Surrogate-model predictions for possibly hypothetical materials (not simulated directly).

amorphous SiO<sub>2</sub>/HfO<sub>2</sub> with a mixed-oxide dipole layer (50% Dy, 50% Zr, 10.9×10¹⁴ cations/cm²) by ML-r²SCAN (remark: a learned potential made the glass; this method failed a lab check; the HfO2 is largely crystalline) -> change in threshold voltage -0.233 V
amorphous SiO2/HfO2 with an oxide layer of 75% Tc and 25% Ge by ML-r²SCAN (remark: a learned potential made the glass; this method failed a lab check; the HfO2 is largely crystalline) -> change in threshold voltage -0.160 V
amorphous SiO2/HfO2 with an oxide layer of 75% Yb and 25% Tl by ML-r²SCAN (remark: a learned potential made the glass; this method failed a lab check; the HfO2 is largely crystalline) -> change in threshold voltage -0.493 V
amorphous SiO2/HfO2 with an oxide layer of 50% B and 50% La, at 10.9×10¹⁴ cations/cm² by ML-r²SCAN (remark: a learned potential made the glass; this method failed a lab check; the HfO2 is largely crystalline) -> change in threshold voltage -0.466 V
a-SiO<sub>2</sub>/tantalum oxide/a-HfO<sub>2</sub> heterostructure with an interlayer cation sheet density of 10.9×10¹⁴ cm⁻² by ML-r²SCAN (remark: a learned potential made the glass; this method failed a lab check; the HfO2 is largely crystalline) -> change in threshold voltage -0.220 V
amorphous SiO2/HfO2 with an oxide layer of 50% In and 50% Nd by ML-r²SCAN (remark: a learned potential made the glass; this method failed a lab check; the HfO2 is largely crystalline) -> change in threshold voltage -0.383 V
amorphous SiO2/HfO2 with an oxide layer of 75% Na and 25% Po by ML-r²SCAN (remark: a learned potential made the glass; this method failed a lab check; the HfO2 is largely crystalline) -> change in threshold voltage -1.485 V
amorphous SiO<sub>2</sub>/HfO<sub>2</sub> interface modified by an oxide layer of 75 at.% C and 25 at.% Ta on a cation basis by ML-r²SCAN (remark: a learned potential made the glass; this method failed a lab check; the HfO2 is largely crystalline) -> change in threshold voltage -0.512 V